Surrogate-model predictions

Compound & Case & Theory & Neutral-state association energy [eV] \\
\hline
polar orthorhombic HfO2 & Ta substituting for Hf paired with Ti occupying one Hf site at nearest-neighbour distance & ML-predicted HSE06 & 1.26 \\